Crystal & Theory & Remark & Young's modulus [GPa] \\
\hline
amorphous Si17Te48Se35 & ML-r²SCAN+rVV10 & a learned potential made the glass & 15.0 \\
amorphous indium-arsenic-antimony-selenium (9 at.% In, 43 at.% As, 23 at.% Sb and 25 at.% Se) & ML-r²SCAN+rVV10 & a learned potential made the glass & 30.4 \\
amorphous germanium-silicon-tellurium-selenium (5 at.% Ge, 6 at.% Si, 34 at.% Te and 55 at.% Se) & ML-r²SCAN+rVV10 & a learned potential made the glass & 15.3 \\
amorphous La66Zr17Hf13Nb4 oxynitride with 16% N & ML-r²SCAN+rVV10 & a learned potential made the glass & 91 \\